These calculated values have been blurred a little, so none is exact

At the approximate r2SCAN level, He in interstitial configuration [0] in InGaZnO4 (ordered crystalline) shows a diffusion barrier (along [0 1 0]) of 0.97 eV.
At the approximate HSE06 level, migration of interstitial Si in Ga2O3 [C2/m] (β-phase, charge +4) (remark: In r2SCAN a form with the displaced host atom further from the guest, or the host further rearranged, lies up to 0.2 eV below the lowest compact form) shows a rate-limiting migration barrier (along [0 0 1]) of 1.15 eV.
At the approximate HSE06 level, Co interstitial in charge state +1 in bulk 2H-MoS2 (unpaired electrons: 2) shows a kinetic barrier to long-range diffusion (within the (0 0 1) plane) of 0.87 eV.
At the approximate HSE06 level, interstitial Ar with charge 0 in 4H-SiC (remark: At the highest saddle the closed shell isn't the lowest electronic state) shows an activation energy for migration (within the (0 0 1) plane) of 2.37 eV.
At the approximate r2SCAN level, Ti_Zr–V_Zr pair in rock-salt ZrN (remark: The lowest form has the vacancy as far from the guest as the definition allows, so they may repel, and be kept together only by the definition) shows an energy barrier for diffusion (excluding formation) (in all three dimensions) of 3.16 eV.
At the approximate r2SCAN level, Ca(i) carrying total charge +2 in garnet Y3Al5O12 shows an activation energy for migration (in all three dimensions) of 0.89 eV.
According to approximate r2SCAN, the C interstitial in fcc Ir has an energy barrier for diffusion (excluding formation) (in all three dimensions) of 1.93 eV.
At the approximate HSE06 level, Zr_Hf with a neighbouring V_Hf [-4] in HfO2 (polar orthorhombic) (remark: The r2SCAN search in 96 sites also met a path whose top is at only about 2.3 eV) shows a hopping barrier for long-range diffusion (within the (0 1 0) plane) of 2.62 eV.
According to approximate r2SCAN, interstitial Ag in the +2 charge state in monoclinic ZrO2 (unpaired electrons: 1) has a diffusion barrier (in all three dimensions) of 2.65 eV.
According to approximate HSE06, Li in interstitial configuration with charge +1 in MgO (rock-salt) has an activation energy for migration (in all three dimensions) of 1.33 eV.
According to approximate r2SCAN, interstitially diffusing S with charge 0 in α-quartz SiO2 has an energy barrier for diffusion (excluding formation) (along [0 0 1]) of 1.05 eV.
According to approximate r2SCAN, Ti_Y with a neighbouring V_Y with charge -2 in bixbyite Y2O3 has a hopping barrier for long-range diffusion (in all three dimensions) of 2.5 eV.
At the approximate r2SCAN level, interstitial Pd atoms in charge state +2 in cubic BN (unpaired electrons: 2) (remark: If the spin changes on the way, to 0 unpaired electrons, the barrier in r2SCAN could be as low as 2.29 eV; In HSE06 the form with 0 unpaired electrons is 0.10 eV lower, and its own barrier is 2.36 eV) shows a hopping barrier for long-range diffusion (in all three dimensions) of 2.72 eV.
At the approximate HSE06 level, interstitial Ni atoms carrying total charge 0 in LiTaO3 [R3c] (rhombohedral) shows a hopping barrier for long-range diffusion (within the (0 0 1) plane) of 0.82 eV.
According to approximate r2SCAN, interstitially diffusing Mn, q = +1 in SiGe, ordered as zinc blende (the real alloy is random) (unpaired electrons: 4) has a migration barrier (in all three dimensions) of 0.09 eV.
According to approximate r2SCAN, the 0 state of the C_O–V_O complex in SnO [P4/nmm] (tetragonal) has a diffusion barrier (within the (0 0 1) plane) of 1.46 eV.